Estimates for ideal, clean interfaces

{"formula": "Ni2Si(210) (Co2Si type)/AgMg(110) interface", "xc": "surrogate r2SCAN+rVV10", "remark": "this method has passed no lab check, and failed one on pairs that react", "separation work [J/m2]": 2.61}
{"formula": "In(101) on ThSe(100)", "xc": "surrogate r2SCAN+rVV10", "ideal work of separation (W_sep) [J/m2]": 1.33}
{"formula": "Li(110) on Ru(10-10)", "xc": "surrogate r2SCAN+rVV10", "ideal work of separation (W_sep) [J/m2]": 2.63}
{"formula": "Pnma YF3(101) on I41/a SrZnF4(112)", "xc": "surrogate r2SCAN+rVV10", "ideal work of separation (W_sep) [J/m2]": 0.95}
{"formula": "Ta2Si(101) on OsP2(010)", "xc": "surrogate r2SCAN+rVV10", "remark": "this method failed a lab check: work of separation", "ideal work of separation (W_sep) [J/m2]": 3.41}
{"formula": "Mo2GaC(0001) on MgCu2(100)", "xc": "surrogate r2SCAN+rVV10", "ideal work of separation (W_sep) [J/m2]": 3.51}
{"formula": "Pbcn W2C(101) on R-3m Sr2NI(0001)", "xc": "surrogate r2SCAN+rVV10", "remark": "this method failed a lab check: work of separation", "ideal work of separation (W_sep) [J/m2]": 0.65}
{"formula": "Im-3m Ta(111) on F-43m InP(111)B", "xc": "surrogate r2SCAN+rVV10", "remark": "this method failed a lab check: work of separation", "ideal work of separation (W_sep) [J/m2]": 3.83}
{"formula": "P-4m2 InGaP2(100) [zincblende (110)] on P212121 Rb2S5(001)", "xc": "surrogate r2SCAN+rVV10", "ideal work of separation (W_sep) [J/m2]": 0.33}
{"formula": "Pt3Te4(0001) on Th(100)", "xc": "surrogate r2SCAN+rVV10", "ideal work of separation (W_sep) [J/m2]": 2.07}
{"formula": "FeB(001) on Sr2Ru3O10(10-1)", "xc": "surrogate r2SCAN+rVV10", "ideal work of separation (W_sep) [J/m2]": 3.57}
{"formula": "Ni3Sn4(100) on TiTe2(0001)", "xc": "surrogate r2SCAN+rVV10", "ideal work of separation (W_sep) [J/m2]": 1.15}